Wherever a method is named below, the value is a machine-learned estimate of what it would give, not a calculation or measurement. Some random noise has been added.

The ML-HSE06 defect-pair binding energy for HfZrO4 (Pc) containing the C_i defect and Y occupying one Zr site as nearest neighbours (remark: all defects neutral) is 1.63 eV.
For the first-neighbour pair formed by a substitutional Br atom and H on a host lattice site in silicon, the ML-HSE06 binding energy (neutral pair relative to its separate neutral parts, positive if bound) is 3.5 eV.
The ML-HSE06 value of the complex binding energy (sum of the two neutral formation energies minus that of the neutral pair) for a defect pair in ZnSe with a single Mn interstitial next to a vacant Se site is 2.1 eV.
The ML-HSE06 binding energy (separated minus paired, all defects neutral) for the O-on-Si substitution as a nearest neighbour of an extra Cr atom between lattice sites in SiGe (F-43m) is 2.5 eV.
Going by ML-r2SCAN, the relaxed adhesion energy (work per area to split the interface, minimized over which surface keeps the impurity) for the Li(110)/wurtzite-type AlN(11-20) interface with 3.7e14 F atoms per square centimetre (remark: not checked against measurements) should be about 1.4 J/m2.
For reference, the ML-HSE06 overall binding energy for a vacancy decorated with two Be and one P on adjacent substitutional sites in Ge (remark: all defects neutral) is 2.5 eV.
For the nearest-neighbour configuration of one Br atom in place of a host N atom and one Co atom in an interstitial position in AlN, the pair dissociation energy (energy needed to split the neutral pair into isolated neutral defects) expected from ML-HSE06 is -0.5 eV.
The ML-r2SCAN relaxed separation energy per unit area for a film of Ag(111) on IrO2(110) (rutile structure) with an amount of Al equivalent to 0.67 ML at the interface (remark: not checked against measurements) is 1.78 J/m².
For Si with Nb substituting for Si sitting right next to the Be-on-Si substitution, the pair binding energy (energy of the isolated neutral defects minus that of the neutral pair) at the ML-HSE06 level of theory is 2.1 eV.
Our ML-r2SCAN estimate of the interfacial work of separation (both surfaces relaxed, impurity retained by the one that binds it more strongly) for the K(110)/MoC(10-11) (tungsten carbide structure) interface with a sheet density of 1.1e15 Mg atoms per cm² (remark: not checked against measurements) is 0.66 J/m².
In ML-HSE06, the total complex binding energy (summed formation energies of the neutral constituents minus that of the neutral cluster) associated with a vacant site bordered by one Se and one S in substitutional positions in Ge is 4.69 eV.
The table lists the ML-HSE06 defect-pair binding energy for the nearest-neighbour pair of Hf substituting for Si and Ni on the Ge sublattice in SiGe, ordered as zinc blende (the real alloy is random) (remark: all defects neutral) as 1.72 eV.
We report the ML-r2SCAN segregation energy (energy change on moving the dopant from inside the semiconductor to its most stable interface site) for a single F interstitial placed at the amorphous Al2Hf2O7-on-Si(001) interface (remark: an idealized interface; a learned potential made the glass) as -1.98 eV.
ML-HSE06 predicts the binding energy for the first-neighbour pair formed by a single As vacancy and Cd on the Ga sublattice in zinc-blende GaAs (remark: all defects neutral) to be 1.9 eV.
Evaluating the interface segregation energy for the Cu_i defect at the interface that SiGe(001) forms with Zr2Si (relaxed from COD 2310931) (remark: an idealized interface) with ML-r2SCAN gives about -1.7 eV.
